Q: What does ML-r2SCAN with HSE06 band edges give for ScCu2Ga on N-terminated diamond(001) (remark: this method failed a lab check)?
A: The electron injection barrier is 3.51 eV.

Q: What does ML-r2SCAN with hybrid band edges give for amorphous SiₓTi₁₋ₓO₂ (x = 0.8) on InGaAs₂ (remark: a learned potential made the glass; this method failed a lab check)?
A: The ΔEc (barrier for electrons) is 3.16 eV.

Q: What does ML-HSE06 hybrid DFT give for glassy Ga–Ge–Si–Te (32 at.% Ga, 50 at.% Ge, 12 at.% Si and 6 at.% Te) (remark: a learned potential made the glass)?
A: The predicted Eg (without band tails) is 1.71 eV.

Task: estimate the ML-r2SCAN meta-GGA result for the (001) surface of Ba3Ca2Ge2N6 (space group C2/c).
Answer: ionisation energy 1.99 eV